# Values estimated by a neural network for possibly hypothetical materials

[ML-r2SCAN+rVV10] C₁₃H₁₇NO₄Se in P2₁: CBM effective mass = 6.6 m_0
[ML-r2SCAN+D4] CoRhY₃ (30-1) surface in C2: surface energy σ = 1.16 J/m^2
[ML-r2SCAN] ordered Zr₀.₅Ti₀.₅Rh in P4/mmm: formation enthalpy = -0.80 eV per atom
[ML-r2SCAN with HSE06 band edges] IrSn/InGaAs₂ (001) stack (remark: this method failed a lab check): φBn = -0.01 eV
[ML-r2SCAN+rVV10] P₅SnY₈ in I-4: bulk modulus = 81 GPa
[ML-r2SCAN with HSE06 band edges] La2Mo2O9 in P-1, Nb on Mo's site (remark: further charges may be stable): acceptor level (0/−) above Ev = 1.08 eV
[ML-r2SCAN] amorphous nickel-iron-phosphorus alloy (49 at.% Ni, 35 at.% Fe and 16 at.% P) (remark: a learned potential made the glass; the modulus is about 15% above a fully relaxed glass's): E = 129 GPa
[ML-r2SCAN+rVV10] Te13H13S4N3O3 in I41/a: effective hole mass = 1.12 m_0